Estimates for ideal, clean interfaces

cubic SrMg(110)/orthorhombic OsP₂(001) was studied in ML-estimated r²SCAN+rVV10 (remark: this method failed a lab check: work of separation), where its separation work equals 2.53 J/m². hexagonal Ru(101̄0)/rhombohedral CaCO₃(101̄4) was studied in ML-estimated r²SCAN+rVV10 (remark: this method failed a lab check: work of separation), where its separation work equals 0.95 J/m². hexagonal Zn(0001)/rhombohedral MnTiO₃(0001) was studied in ML-estimated r²SCAN+rVV10 (remark: this method failed a lab check: work of separation), where its separation work equals 1.16 J/m². Within ML-estimated r²SCAN+rVV10, hexagonal ScB₂(112̄0)/tetragonal Ti₅Se₄(110) is found to have a separation work of 1.77 J/m². hexagonal PtSn(101̄0)/face-centered cubic Pb(111) was studied in ML-estimated r²SCAN+rVV10, where its separation work equals 1.44 J/m². hexagonal NbB₂(112̄0)/cubic Ir(111) was studied in ML-estimated r²SCAN+rVV10, where its separation work equals 4.65 J/m². Within ML-estimated r²SCAN+rVV10, cubic Nb₃Ge(111)/Mn5Si3-type Ti₅Si₃(0001) is found to have a separation work of 4.43 J/m². monoclinic MoO₂(101̄)/orthorhombic Pd₇Se₄(010) was studied in ML-estimated r²SCAN+rVV10, where its separation work equals 0.94 J/m². Fm-3m Co(100) on P41212 TeO2(100) was studied in ML-estimated r²SCAN+rVV10 (remark: this method failed a lab check: work of separation), where its separation work equals 1.14 J/m². cubic MgPd(110)/B3 BeTe(110) was studied in ML-estimated r²SCAN+rVV10 (remark: this method failed a lab check: work of separation), where its separation work equals 1.09 J/m². the interface between TiAl(101) and BaF₂(110) (fluorite structure) was studied in ML-estimated r²SCAN+rVV10 (remark: this method failed a lab check: a work of adhesion's change between two substrates), where its ideal work of separation (W_sep) equals 0.63 J/m². tetragonal Co₂B(101)/tetragonal MoSi₂(001) was studied in ML-estimated r²SCAN+rVV10, where its separation work equals 4.36 J/m². Within ML-estimated r²SCAN+rVV10, tetragonal AlInAs₂(001) [zincblende (100)]/cubic ZnGa₂O₄(100) is found to have a separation work of 1.56 J/m². Within ML-estimated r²SCAN+rVV10, WC-type ZrTe(101̄0)/hexagonal LaGa₂(0001) is found to have a separation work of 1.91 J/m². cubic C(111)/tetragonal ZnCN₂(110) was studied in ML-estimated r²SCAN+rVV10, where its separation work equals 1.64 J/m². Pnma PtSi(100) on P42/mnm Ti2N(210) was studied in ML-estimated r²SCAN+rVV10, where its separation work equals 3.85 J/m². rhombohedral SrSn₂As₂(0001)/orthorhombic Cu₃Sn(021) was studied in ML-estimated r²SCAN+rVV10, where its separation work equals 0.85 J/m². tetragonal Ni₃P(110)/rhombohedral Sb₂Te₃(0001) was studied in ML-estimated r²SCAN+rVV10 (remark: this method failed a lab check: work of separation), where its separation work equals 0.97 J/m². Within ML-estimated r²SCAN+rVV10, orthorhombic IrGe(001)/tetragonal Cr₅B₃(101) is found to have a separation work of 4.31 J/m². hexagonal Mg(101̄0)/hexagonal BeO(0001)A was studied in ML-estimated r²SCAN+rVV10 (remark: this method failed a lab check: work of separation), where its separation work equals 1.56 J/m². Within ML-estimated r²SCAN+rVV10, cubic AuZn(100)/hexagonal C(0001) is found to have a separation work of 0.44 J/m². Within ML-estimated r²SCAN+rVV10, Cmce Ga(111) on Fm-3m Ag(110) is found to have a separation work of 1.86 J/m². Within ML-estimated r²SCAN+rVV10, R-3 Pd20Te7(01-12) on Fm-3m ErAs(100) is found to have a separation work of 1.75 J/m². Within ML-estimated r²SCAN+rVV10, L12 VRh₃(110)/orthorhombic RuSb₂(110) (remark: this method failed a lab check: work of separation) is found to have a separation work of 3.01 J/m². Within ML-estimated r²SCAN+rVV10, FeB-type TiB(001)/rhombohedral RbIO₃(112̄0) (remark: this method failed a lab check: work of separation) is found to have a separation work of 5.88 J/m². Within ML-estimated r²SCAN+rVV10, CrB-type NiB(110)/trigonal ZrTe₂(0001) is found to have a separation work of 1.08 J/m². cubic TiRu(110)/orthorhombic ThSe₂(001) was studied in ML-estimated r²SCAN+rVV10 (remark: this method failed a lab check: work of separation), where its separation work equals 2.17 J/m². Within ML-estimated r²SCAN+rVV10, orthorhombic YSi(010)/hexagonal C(0001) is found to have a separation work of 0.87 J/m². Within ML-estimated r²SCAN+rVV10, orthorhombic ZrSi(010)/rutile-type RuO₂(100) is found to have a separation work of 3.4 J/m². Within ML-estimated r²SCAN+rVV10, Pm-3m YbPd(110) on P4/mmm CoPt(100) is found to have a separation work of 2.99 J/m². cubic RuAl(110)/B32 LiGa(100) was studied in ML-estimated r²SCAN+rVV10, where its separation work equals 2.64 J/m². rhombohedral Ni₃S₂(101̄1)/cubic LaMg(111) was studied in ML-estimated r²SCAN+rVV10, where its separation work equals 2.76 J/m².